Machine-learning estimates, not calculations

formula, theory, ideal work of separation [J m⁻²]
film of Si2N2O(110) on Cr2O3(01-12), ML-estimated r2SCAN+rVV10, 2.99
film of Ti9Se2(100) on Au(110), ML-estimated r2SCAN+rVV10, 3.97